Estimated by a model fitted to DFT

Within ML-estimated hybrid DFT (HSE06), the Li_i-Nb_Zr complex in m-ZrO2 is found to have a binding energy (energy released on pairing) for Fermi energy at mid-gap of -0.05 eV.

Ge on Ga's site next to interstitial Co in zinc-blende GaP (F-43m) was studied in estimated hybrid DFT (HSE06), where its binding energy (energy released on pairing) for Ge_Ga^• + Co_i^• → (Ge_Ga-Co_i)^•• equals -0.42 eV.

The Zr_Al-Re_Al complex in alpha-Al2O3 (R-3c, No. 167) was studied in ML-estimated hybrid DFT (HSE06), where its binding energy (energy released on pairing) for Re_Al^•••• + Zr_Al^• → (Re_Al-Zr_Al)^••••• equals -1.84 eV.

The Mo_Ga-Mo_Ga complex in β-Ga2O3 (C2/m, No. 12) was studied in ML-predicted hybrid DFT (HSE06), where its binding energy (energy released on pairing) for Fermi energy at mid-gap equals -0.3 eV.

The P_N-C_O complex in Si2N2O (Cmc21, No. 36) was studied in estimated hybrid DFT (HSE06), where its binding energy (energy released on pairing) for C_O^× + P_N^• → (C_O-P_N)^• equals 1.57 eV.

The O_i-Mn_i complex in m-HfO2 was studied in ML-predicted hybrid DFT (HSE06), where its binding energy (energy released on pairing) for neutral pair from neutral constituents equals 2.79 eV.

Within estimated hybrid DFT (HSE06), the O_i-Li_Al complex in AlN is found to have a binding energy (energy released on pairing) for Li_Al^• + O_i^× → (Li_Al-O_i)^• of 1.79 eV.

Within ML-estimated hybrid DFT (HSE06), N on O's site next to interstitial Co in wurtzite ZnO (P63mc) is found to have a binding energy (energy released on pairing) for neutral pair from neutral constituents of 1.98 eV.

The Cl_i-Mn_Ga complex in GaAs was studied in ML-estimated hybrid DFT (HSE06), where its binding energy (energy released on pairing) for Mn_Ga′ + Cl_i′ → (Mn_Ga-Cl_i)′′ equals 0.2 eV.

Within surrogate hybrid DFT (HSE06), the K_i-P_Si complex in α-quartz SiO2 is found to have a binding energy (energy released on pairing) for P_Si′ + K_i^• → (P_Si-K_i)^× of 2.17 eV.

Within surrogate hybrid DFT (HSE06), C on Ga's site next to interstitial O in wurtzite GaN (P63mc) is found to have a binding energy (energy released on pairing) for C_Ga^•• + O_i^• → (C_Ga-O_i)^••• of 1.25 eV.

Within surrogate hybrid DFT (HSE06), the Y_Si-Sn_Si complex in β-Si3N4 is found to have a binding energy (energy released on pairing) for Fermi energy at the conduction band edge of -2.77 eV.

Within ML-predicted hybrid DFT (HSE06), La on Mg's site next to interstitial Cu in MgO (Fm-3m) is found to have a binding energy (energy released on pairing) for La_Mg^• + Cu_i^•• → (La_Mg-Cu_i)^••• of -0.83 eV.

The Co_i-P_Si complex in Si was studied in ML-hybrid DFT (HSE06), where its binding energy (energy released on pairing) for P_Si^• + Co_i^× + e⁻ → (P_Si-Co_i)^× equals 0.24 eV.

Within ML-estimated hybrid DFT (HSE06), the Vac_Zr-Li_Si complex in ZrSiO4 (I41/amd, No. 141) is found to have a binding energy (energy released on pairing) for Li_Si^× + Vac_Zr^× → (Li_Si-Vac_Zr)^× of 2.38 eV.

Within estimated hybrid DFT (HSE06), the O_i-Be_i complex in HfZrO4 (Pc, No. 7) (an ordered alloy) is found to have a binding energy (energy released on pairing) for Be_i′′ + O_i′′ → (Be_i-O_i)′′′′ of 0.17 eV.

Within surrogate hybrid DFT (HSE06), the Co_i-Si_C complex in C (Fd-3m, No. 227) is found to have a binding energy (energy released on pairing) for Fermi energy at mid-gap of -0.04 eV.

Within surrogate hybrid DFT (HSE06), the S_Te-Al_Cd complex in CdTe is found to have a binding energy (energy released on pairing) for neutral pair from neutral constituents of 0.04 eV.

A defect pair of the vanadium interstitial and the hydrogen interstitial in wurtzite BeO was studied in ML-hybrid DFT (HSE06), where its binding energy (energy released on pairing) for H_i′ + vanadium_i′′′ → (H_i-vanadium_i)′′′′ equals -0.56 eV.

The Ni_C-Be_C complex in 4H-SiC was studied in ML-estimated hybrid DFT (HSE06), where its binding energy (energy released on pairing) for Be_C^× + Ni_C^• → (Be_C-Ni_C)^• equals 2.24 eV.